Surrogate-model predictions

surrogate r2SCAN+rVV10 gives copper vanadium selenide (100) with a TbMg(100) overlayer (remark: this method failed a lab check: work of separation) an ideal work of separation (W$_{sep}$) of 2.34 J m⁻².
surrogate r2SCAN+rVV10 predicts that tin dioxide (101) with a zirconium(0001) overlayer (remark: this method failed a lab check: work of separation) has an ideal work of separation (W$_{sep}$) of 6.11 J m⁻².
surrogate r2SCAN+rVV10 gives lithium fluoride (100) with a copper niobium selenide (100) overlayer an ideal work of separation (W$_{sep}$) of 0.44 J m⁻².
surrogate r2SCAN+rVV10 predicts that tribarium silicate (110) with a B$_{13}$C$_2$(01$\bar{1}$2) overlayer (remark: this method failed a lab check: work of separation) has an ideal work of separation (W$_{sep}$) of 2.46 J m⁻².
surrogate r2SCAN+rVV10 predicts that Fm-3m Th(111) on Pm-3m ScPt3(111) has an ideal work of separation (W$_{sep}$) of 3.84 J m⁻².
surrogate r2SCAN+rVV10 predicts that ditantalum boride (001) with a palladium diarsenide (100) overlayer has an ideal work of separation (W$_{sep}$) of 3.79 J m⁻².
surrogate r2SCAN+rVV10 predicts that Pm-3n Nb3Au(100) on P63mc AlN(10-10) (remark: this method failed a lab check: work of separation) has an ideal work of separation (W$_{sep}$) of 3.27 J m⁻².
surrogate r2SCAN+rVV10 predicts that LiPb(01$\bar{1}$2) with an YCu$_5$(0001) overlayer has an ideal work of separation (W$_{sep}$) of 1.82 J m⁻².
surrogate r2SCAN+rVV10 predicts that P63/mmc Tc(10-10) on P-6m2 TaN(10-10) has an ideal work of separation (W$_{sep}$) of 3.06 J m⁻².
surrogate r2SCAN+rVV10 predicts that Pm-3m NdHg(111) on P3121 GaPO4(10-12) (remark: this method failed a lab check: work of separation) has an ideal work of separation (W$_{sep}$) of 2.26 J m⁻².
surrogate r2SCAN+rVV10 gives nickel disilicide (111) with a palladium(111) overlayer an ideal work of separation (W$_{sep}$) of 4.13 J m⁻².
surrogate r2SCAN+rVV10 predicts that aluminum arsenide (110) with a niobium monoxide (100) overlayer (remark: this method failed a lab check: work of separation) has an ideal work of separation (W$_{sep}$) of 2.03 J m⁻².